Estimates for ideal, clean interfaces

Formula	Theory	Remark	Work of separation (WoS) [J m⁻²]
C2/m NbSb₂(101̄)/P6₃/mmc Os(0001) interface	ML-estimated r2SCAN+rVV10	-	2.6
Pm3̄m YAg(110)/Pnma Pt₂Ge₃(100) interface	ML-estimated r2SCAN+rVV10	-	2.9
P2₁/c HfO₂(101̄)/P3̄m1 HfSe₂(0001) interface	ML-estimated r2SCAN+rVV10	-	0.4
P4₂/mnm RuO₂(110)/Fm3̄m NaI(100) interface	ML-estimated r2SCAN+rVV10	this method failed a lab check: work of separation	0.6
R3̄m CaGa₂As₂(101̄4)/R3̄m KNdTe₂(0001) interface	ML-estimated r2SCAN+rVV10	-	0.4
R3̄m ScAlCO(011̄2)/Pna2₁ ZnGeN₂(100) interface	ML-estimated r2SCAN+rVV10	-	1.6
Pm3̄m Cu₃Au(100)/I4̄3m Li₃NbO₄(100) interface	ML-estimated r2SCAN+rVV10	this method failed a lab check: work of separation	0.8
Fm3̄m Ag(100)/I4̄2d CdSnAs₂(100) interface	ML-estimated r2SCAN+rVV10	this method failed a lab check: work of separation	1.1
P4̄2₁c Pd₄Se(110)/I4̄2d CuInS₂(110) interface	ML-estimated r2SCAN+rVV10	this method failed a lab check: work of separation	1.9
Cmcm YSi(111) on C2/m MgMoO4(110)	ML-estimated r2SCAN+rVV10	this method failed a lab check: work of separation	0.8
Pm3̄m TaIr₃(110)/Fm3̄m ZrB₁₂(110) interface	ML-estimated r2SCAN+rVV10	-	5.3
P6₃/mmc MnAs(101̄0)/P3₁21 GeO₂(101̄0) interface	ML-estimated r2SCAN+rVV10	this method failed a lab check: work of separation	1.5